A fitted model's guesses (not calculations)

Crystal  Symmetry  System  Theory  Remark  Transition level above valence band (0/-1) [eV]
Mg3CdO4  Pmn21  O vacancy  ML-DD-RSH-CAM  further charges may be stable  5.74